A fitted model's guesses for materials that may not exist (not first-principles results)

ML-r2SCAN+rVV10 gives the rubidium strontium lanthanum bromide RbSrLaBr6 [Pmma] a formation energy from the elements of -2.28 eV/atom.
ML-r2SCAN+rVV10 predicts that a-(In2O3)0.379(Ga2O3)0.345(SnO2)0.276 (remark: a learned potential made the glass) has a mass per unit volume of 6.27 g cm⁻³.
an ML model of the study of adsorption in HSE06 (starting from r2SCAN's structures) predicts that the (113) face of Ta7Mo5 intermetallic [Cmmm] has a HSE06 adsorption energy of O of -2.42 eV.
ML-r2SCAN with HSE06's shift gives a-Ge23Te6Se65S6 (remark: a learned potential made the glass; this method failed a lab check) a predicted Tauc gap energy E_T of 1.65 eV.
ML-DFT (r2SCAN) predicts that Na5SnO2(OH)2 [Pnma] has a hole effective mass of 11.2 m₀.
ML-r2SCAN+U gives the nickel copper oxide NiCuO2 [C2/c] a G of 77 GPa.
ML-DFT (r2SCAN) predicts that a stack with a mixed oxide of molybdenum (75%) and mercury (25%) between amorphous SiO2 and amorphous HfO2 (remark: a learned potential made the glass; this method failed a lab check; the HfO2 is largely crystalline) has a threshold voltage shift of -0.533 V.
ML-hybrid DFT (HSE06) gives the (101) face of barium yttrium indium oxide Ba6Y17InO32 [Pm] (from the bulk band edges) an ionization energy of 4.10 eV.